Learned estimates of DFT results (not calculations)

With ML-DFT-r2SCAN, we obtain for Ti3SiC2 on an AlGaN2 (0001) substrate an interface energy E_int of -1.62 J m-2.

With ML-DFT-r2SCAN, we obtain for Sn4As3 on a 3C-SiC (001) substrate an interface energy E_int of 1.55 J m-2.

With ML-DFT-r2SCAN, we obtain for InP3 on ZnO(000-1) an interface energy E_int of 0.59 J m-2.

With ML-DFT-r2SCAN, we obtain for YRh on CdZnTe2(110) an interface energy E_int of -0.27 J m-2.

Calculations on WB on an InGaP2 (110) substrate with ML-DFT-r2SCAN yield an interface energy E_int of 1.74 J m-2.

Calculations on Ho on a ZnTe (001) substrate with ML-DFT-r2SCAN yield an interface energy E_int of -1.95 J m-2.

With ML-DFT-r2SCAN, we obtain for Sc on a ZnO (0001) substrate an interface energy E_int of -7.10 J m-2.

With ML-DFT-r2SCAN, we obtain for HfSn on a GaN (10-10) substrate an interface energy E_int of -0.18 J m-2.

Calculations on AuIn2 on a ZnS (001) substrate with ML-DFT-r2SCAN yield an interface energy E_int of 0.69 J m-2.

Calculations on NiBi2 on an AlGaAs2 (001) substrate with ML-DFT-r2SCAN yield an interface energy E_int of 0.63 J m-2.

Calculations on ZrIr3 on a GaN (0001) substrate with ML-DFT-r2SCAN yield an interface energy E_int of 1.45 J m-2.

With ML-DFT-r2SCAN, we obtain for LaSi on a CdSe (10-10) substrate an interface energy E_int of -1.45 J m-2.

With ML-DFT-r2SCAN, we obtain for Lu5Si3 on a 3C-SiC (001) substrate an interface energy E_int of 1.92 J m-2.

Calculations on PdH on a Ge (110) substrate with ML-DFT-r2SCAN yield an interface energy E_int of -0.33 J m-2.

With ML-DFT-r2SCAN, we obtain for ZrSi on a Ga2AsP (001) substrate an interface energy E_int of 0.53 J m-2.

With ML-DFT-r2SCAN, we obtain for HfOs on SiGe(110) an interface energy E_int of 1.00 J m-2.

With ML-DFT-r2SCAN, we obtain for Sm on an AlGaAs2 (001) substrate an interface energy E_int of -3.07 J m-2.

With ML-DFT-r2SCAN, we obtain for GdB6 on InAs(110) an interface energy E_int of 0.79 J m-2.

Calculations on PdTe2 on an AlGaSb2 (001) substrate with ML-DFT-r2SCAN yield an interface energy E_int of 0.36 J m-2.

With ML-DFT-r2SCAN, we obtain for TaAl3 on BP(001) an interface energy E_int of 1.60 J m-2.

Calculations on TiCu on a ZnS (110) substrate with ML-DFT-r2SCAN yield an interface energy E_int of -0.44 J m-2.

Calculations on Ag3Sn on GaN(10-10) with ML-DFT-r2SCAN yield an interface energy E_int of 1.43 J m-2.

Calculations on PdSn3 on an InGaAs2 (001) substrate with ML-DFT-r2SCAN yield an interface energy E_int of 0.58 J m-2.

With ML-DFT-r2SCAN, we obtain for VNi2 on a F-terminated diamond (110) substrate an interface energy E_int of -2.30 J m-2.

Calculations on ScRh on a H-terminated diamond (001) substrate with ML-DFT-r2SCAN yield an interface energy E_int of 1.97 J m-2.

With ML-DFT-r2SCAN, we obtain for Sc5Si3 on Si(111), with segregated Mg an interface energy E_int of 0.63 J m-2.

With ML-DFT-r2SCAN, we obtain for Ru2Si on a ZnTe (001) substrate an interface energy E_int of 1.36 J m-2.

Calculations on MoIr on a SiGe (110) substrate with ML-DFT-r2SCAN yield an interface energy E_int of 0.47 J m-2.

Calculations on ScAl3 on SiGe(001) with ML-DFT-r2SCAN yield an interface energy E_int of 0.81 J m-2.

Calculations on CuGa2 on InAlAs2(110) with ML-DFT-r2SCAN yield an interface energy E_int of 0.65 J m-2.

With ML-DFT-r2SCAN, we obtain for Mo3Ga on CdS(10-10) an interface energy E_int of 1.32 J m-2.

With ML-DFT-r2SCAN, we obtain for PdGa5 on Ge(001) an interface energy E_int of 0.54 J m-2.